Estimates, from a fitted model

Columns: ML-estimated θ_D [K]; ML-estimated bulk modulus [GPa]; ML-estimated thermal conductivity [W m⁻¹ K⁻¹]; ML-estimated Young's modulus [GPa]
GaO3 | 520 90 6.2 150
Li2.69Fe0.5704Ni0.0496Ge | 380 43 2.46 73
Co₃B₇O₁₃(OH) | 800 180 8.0 240
BaLaCuO₄ | 370 110 2.38 148
LiCa₂InC₂ | 400 68 4.65 113
O₀.₈Co₀.₉₉Fe₀.₀₁Sb | 370 140 4.57 178
Rb3N (P6/mmm) | 110 11 1.24 9.7
Sn₁.₃₂Sb₀.₆₈Pt | 230 120 11.8 124
Ge7Mo3 | 510 160 8.6 286
AsBaLi | 260 37 2.04 62
PrPd₀.₀₃₁₆Ni₀.₇₅₈₄Bi₁.₉₈ (P4/nmm, No. 129) | 190 73 9.7 78
Y₂Ni₁₂Mo₇ | 400 200 15.2 221
Cu₂ZnS₅N | 270 43 1.79 54
YbOs₂ | 230 210 10.3 184
SmFeSi | 320 80 5.1 126
La4Pd3 | 150 54 2.06 38.6